According to ML-r2SCAN+rVV10, P63mc GaN(11-20)/P213 PdGa(100) (remark: this method failed a lab check) has a work of interfacial separation of 1.88 J m-2. According to ML-r2SCAN+rVV10, Pm-3m CsBr(110)/R-3m B(10-11) (remark: this method failed a lab check) has a work of interfacial separation of 0.74 J m-2.